Calculated results with some random noise added

Crystal, System, Method, Eb for C_Ga^{••} + Fe_Ga^{×} -> (C_Ga–Fe_Ga)^{••} (positive means attraction) [eV]
gallium nitride (GaN), substitutional iron impurity at the gallium site adjacent to a substitutional carbon impurity at the gallium site (FeGa–CGa), approximate HSE06 hybrid DFT, 0.53